ML estimates (not calculations)

compound, symmetry, system, functional, VBM depth below vacuum [eV]
LiBeAs (100), F4̄3m, from the bulk band edges, ML-DFT-HSE06, 4.0